Properties predicted by machine learning for possibly hypothetical materials:

With ML-r2SCAN, we obtain for S11V9 [No. 12] a K_0 of 84 GPa.
With ML-r2SCAN, we obtain for amorphous Cu60Ca28B12 (remark: a learned potential made the glass) a mass per unit volume of 4.9 g/cm3.
With ML-r2SCAN, we obtain for the (001) surface of Pt2HfZr2 [I4/mmm] a vacuum work function of 4.3 eV.
Calculations on Br2Cu2Hf2Na2O13 [No. 141] with ML-r2SCAN yield an electron effective mass of 1.3 m_e.
Calculations on BaYbMg3F10 [P21/c] with ML-r2SCAN yield a valence-band hole effective mass of 48 m_e.
With ML-r²SCAN+rVV10, we obtain for a BrFIRb(0001) slab [No. 160] an E_vac − E_VBM of 5.8 eV.
With ML-r²SCAN+rVV10, we obtain for Hf2Te6V [No. 12] a K_0 of 28 GPa.
With ML-HSE06, we obtain for Cs3HgLi2PSSe [No. 31] an estimated energy band gap of 1.9 eV.